Machine-learning estimates, not calculations

- Si2N2O [Cmc21], P_Si-Mn_i pair: ML-predicted HSE06 E_B (neutral) 2.58 eV
- Cu2O [Pn-3m], interstitial N atoms carrying total charge +1, cuprite: ML-predicted r2SCAN migration enthalpy 1.13 eV
- monoclinic HfO2 [P21/c], W on Hf's site next to interstitial C: ML-estimated HSE06 (remark: shallow levels aren't counted) energy of the +2/+1 transition below the conduction band bottom 2.91 eV
- MgO [Fm-3m], complex of As at a Mg site and As at an O site: surrogate HSE06 binding energy of the +4 complex 0.25 eV
- quartz (SiO2) [P3221], Li_i defect as a nearest neighbour of the C-on-O substitution: ML-predicted HSE06 binding energy of the complex formed via C_O(-2) + Li_i(+1) → C_O–Li_i(-1) 3.11 eV
- fluorite CaF2, Li on Ca's site next to interstitial N: estimated HSE06 (remark: shallow levels aren't counted) (-1/-2) level measured from the valence band maximum 5.14 eV
- β-Si3N4 [P63/m], C on the Si site next to C at a Si site: ML-predicted HSE06 binding energy for E_F pinned at mid-gap 0.48 eV
- silicon, Fe_i-O_i pair: ML-HSE06 (remark: shallow levels aren't counted) +1/0 ionization level above the VBM 0.75 eV
- hexagonal La2O3, Ag_La-C_O pair: ML-predicted HSE06 reaction energy gain for Ag_La(-2) + C_O(+2) → Ag_La–C_O(0) 1.88 eV
- rhombohedral LaAlO3, nearest-neighbor pair of substitutional Ti on the La sublattice and Sb substituting for La: ML-estimated HSE06 stabilization energy of the pair in Sb_La(0) + Ti_La(-1) → Sb_La–Ti_La(-1) 0.44 eV
- bixbyite Y2O3, interstitially diffusing Co with charge 0: surrogate r2SCAN migration barrier 0.76 eV
- InGaAs2 [P-4m2], Pd migration by the interstitial mechanism, ordered zinc-blende, charge +2: ML-r2SCAN migration barrier 0.58 eV
- HfSiO4 [I41/amd], Cl_i defect as a nearest neighbour of substitutional C on the O site: ML-predicted HSE06 binding energy for C_O(0) + Cl_i(0) → C_O–Cl_i(0) 2.85 eV
- β-Ga2O3, B on the Ga site paired with Se replacing an O atom: surrogate HSE06 binding energy for B_Ga(0) + Se_O(0) → B_Ga–Se_O(0) 0.78 eV
- α-quartz GeO2, zinc replacing a germanium atom next to a Cr_i interstitial: ML-predicted HSE06 binding energy (positive if they attract) (Zn_Ge(0) + Cr_i(+2) → Zn_Ge–Cr_i(+2)) 1.75 eV
- 4H-SiC [P63mc], Ti atom occupying a C site next to a Ti_Si substitution: ML-estimated HSE06 binding energy (positive if they attract) (Fermi level at mid-gap) 0.47 eV